Task: estimate the ML model of a dielectric-dependent hybrid+SOC result for the β-Al0.5In0.25Ga1.25O3–β-AlGaO3 heterointerface on a (−201) β-Al0.75Ga1.25O3 substrate (remark: this method failed a lab check).
Answer: CBM of the second layer relative to the first layer 0.63 eV

Task: estimate the ML-r2SCAN meta-GGA result for Rb7In10CuSi7O34 (R3m) (remark: without LO-TO splitting).
Answer: maximum zone-center phonon frequency (no LO-TO splitting) 1027 cm⁻¹

Task: estimate the ML-r2SCAN meta-GGA result for Mo-doped Ti at 650 K.
Answer: Gibbs free energy of grain boundary segregation -0.41 eV

Q: What does ML-r2SCAN+rVV10 give for RuAl(110) on top of RuB2(110) (remark: this method failed a lab check)?
A: The work of separation (WoS) is 4.33 J/m^2.

Task: estimate the ML-r2SCAN meta-GGA result for La2MgSnN (#123).
Answer: Drude plasma energy ħΩ_p 3.33 eV

Task: estimate the ML-HSE06+SOC result for the In0.375Ga0.625As0.25P0.75–Ga0.0625In0.9375P heterointerface on a (001) In0.5Al0.5As substrate (remark: this method failed a lab check).
Answer: VBM of the first layer relative to the second layer 0.29 eV

Q: What does ML-DD-RSH-CAM give for a F substitutional on O in dilithium peroxide (#189) (remark: further charges may be stable)?
A: The acceptor ionization energy (-1/0) is 3.21 eV.

Q: What does an ML model of the study of adsorption in HSE06+D4 (starting from r2SCAN+rVV10's structures) give for the (121) surface of BiAu4 (I4/m)?
A: The energy of adsorption of sulfur from D4-corrected HSE06 is -0.42 eV.

Task: estimate the ML-r2SCAN meta-GGA result for dimagnesium stannide(1 1 1) surface (#225).
Answer: VBM depth below vacuum 3.44 eV

Task: estimate the ML-r2SCAN meta-GGA result for WCrPd2 (#38).
Answer: Drude plasma energy ħΩ_p 3.24 eV

Task: estimate the ML-r2SCAN meta-GGA result for HfMn5Zn (#123).
Answer: modulus of rigidity 53 GPa

Task: estimate the ML-r2SCAN meta-GGA result for Tl2GeTeO6 (#146).
Answer: static k value 13.9

Task: estimate the ML-r2SCAN meta-GGA result for the (01-2) surface of ZnMo2O7 (P-1).
Answer: VBM depth below vacuum 8.36 eV

Q: What does ML-HSE06 hybrid DFT give for Rb3AlSe3 (P21/c)?
A: The estimated band gap is 3.32 eV.

Task: estimate the ML-DFT (PBEsol) result for Y3CoSi3 (#12).
Answer: modulus of rigidity 68 GPa

Task: estimate the ML-HSE06+SOC result for the Ga0.6875In0.3125As–AlSb0.375As0.625 heterointerface on a (001) InP substrate (remark: this method failed a lab check).
Answer: VBM of the first layer relative to the second layer 0.17 eV

Task: estimate the ML-r2SCAN meta-GGA result for a dilute Al dopant in face-centered cubic columbium.
Answer: ΔH_sol (elemental solute reference) -0.83 eV

Task: estimate the ML-r2SCAN meta-GGA result for Ba2Sc6Cd2CoBi6 (#8).
Answer: E_form -0.70 eV per atom

Q: What does ML-r2SCAN+rVV10 give for KYHgSe3 (#63)?
A: The κL (avg., isotopically pure, 300 K, r2SCAN-BTE) is 0.92 W m⁻¹ K⁻¹.

Q: What does ML-r2SCAN+U+rVV10 and HSE06 give for titanous chloride (#193)?
A: The optical permittivity ε_opt is 3.41.

Q: What does ML-r2SCAN meta-GGA give for Y6TaTiAs3O21 (#161)?
A: The static k value is 19.7.

Task: estimate the ML-r2SCAN meta-GGA result for TmCo2Ge2(1 0 1) surface (#139).
Answer: surface formation energy 1.83 J/m^2

Task: estimate the ML-r2SCAN meta-GGA result for Ca3Fe2TiO8 (#4).
Answer: effective hole mass 1.75 m_0

Q: What does ML-DFT (PBEsol) give for Sr10NiSn2IrPt5 (#140)?
A: The E_form is -0.57 eV per atom.

Q: What does ML-r2SCAN+rVV10 with HSE06 band edges give for Rh(001) on Ta2O5(111) (B-type pentoxide structure)?
A: The n-SBH is 1.47 eV.

Q: What does ML-r2SCAN+rVV10 give for amorphous Al75Hf25 oxynitride with 33% N (remark: a learned potential made the glass)?
A: The mass density ρm is 5.24 g/cm³.

Task: estimate the ML-r2SCAN meta-GGA result for the (110) surface of CsY5S6 (C2/m).
Answer: workfunction 2.22 eV

Task: estimate the ML model of a learned potential result for a-Al0.7La0.12Sr0.11Si0.07Ox.
Answer: ρ_mass 3.56 g/cm³

Q: What does ML-r2SCAN meta-GGA give for a-Si0.7Ti0.16Sr0.14Ox (remark: a learned potential made the glass)?
A: The formation energy E_f is -3.02 eV per atom.

Task: estimate the ML-HSE06 hybrid DFT result for Ac3BiS3 (#198).
Answer: optical permittivity ε_opt 8.6

Task: estimate the ML-r2SCAN with HSE06 band edges result for ZnS(001) with a CaAg overlayer (remark: this method failed a lab check).
Answer: n-SBH 0.63 eV

Task: estimate the ML-r2SCAN meta-GGA result for TlCu2S2 (#139).
Answer: resistivity ρ at 300 K 44.3 μΩ·cm